Output of a DFT surrogate for known or invented materials (not first-principles results):

Calculations on Li on Si's site in LiGaSiO4 (space group Imma) (in the growth that favours it most) with ML-r2SCAN with HSE06 band edges (remark: further charges may be stable) yield a formation energy with Fermi level in mid gap of 2.35 eV.
With ML-r2SCAN meta-GGA, we obtain for CoAs on Si(111) an interface energy of 0.68 J/m².
With ML-r2SCAN meta-GGA, we obtain for ErTeAs₈N₇O₂ (space group P4̄) (remark: without LO-TO splitting) a highest zone-center phonon frequency of 1064 cm⁻¹.
Calculations on Mo₂CsO₆ (space group Cmmm) with ML-r2SCAN meta-GGA yield an estimated band gap of 0.00 eV.
With ML-r2SCAN meta-GGA, we obtain for the (010) surface of Sr3AlGaN4 (space group P21/c) (from the bulk band edges) an ionization potential of 2.31 eV.
With ML-r2SCAN+rVV10, we obtain for a (0001) slab of Ga₂GeSe₄ (space group R3̄m) an ionization potential of 5.07 eV.
With ML-r2SCAN with HSE06's shift, we obtain for melt-quenched amorphous Ge₃₂S₁₇Si₅₁ (remark: a learned potential made the glass; this method failed a lab check) an estimated Tauc gap of 1.04 eV.
With ML-r2SCAN meta-GGA, we obtain for TaInTl₂Se₅ (space group P2₁) a formation energy of -0.71 eV per atom.
Calculations on Y6Au2Zn (space group Immm) with ML-r2SCAN meta-GGA yield a plasma frequency of 1.63 eV.
With ML-r2SCAN meta-GGA, we obtain for a (101̄1) slab of PbK₂F₆ (space group P3̄1m) an ionization potential of 8.90 eV.
With ML-r2SCAN meta-GGA, we obtain for Rh₃Rb₂S₄ (space group Fmmm) an estimated band gap of 0.22 eV.
Calculations on Ca vacancy in BaCaAsCl (space group P4/nmm) with ML-r2SCAN with HSE06 band edges (remark: further charges may be stable) yield a transition level above valence band (0/-1) of 0.62 eV.
Calculations on a single Rh ↔ Si site swap in Rh₂SrSi₂ (space group P2₁/c) (charge: 0) with ML-r2SCAN meta-GGA yield an energy to exchange two nearby atoms of 3.38 eV.
With ML-r2SCAN with HSE06 band edges, we obtain for a N-on-Al antisite defect in AlGa₇N₈ (space group Cm) (under the most favorable growth conditions for the defect) (remark: further charges may be stable) a formation energy with Fermi level in mid gap of 8.56 eV.
With ML-r2SCAN with HSE06 band edges, we obtain for AlGaAs₂ (001) with a HfNi₂Si₂ overlayer (remark: this method failed a lab check) an electron barrier of 0.99 eV.
With ML-r2SCAN meta-GGA, we obtain for a dilute Ti solute in Mg (space group P63/mmc) a heat of solution from its element of 0.84 eV.